Q: What does ML-DFT-r2SCAN give for the crystalline W3AlN4/a-ZrO2 interface, with 7 interfacial O atoms per nm² (remark: a learned potential made the glass; this method failed a lab check)?
A: The effective gate work function φ_m,eff is 4.58 eV.

Q: What does ML-DFT-r2SCAN give for NiRhBi2 (space group P-3m1)?
A: The formation energy per atom is -0.11 eV per atom.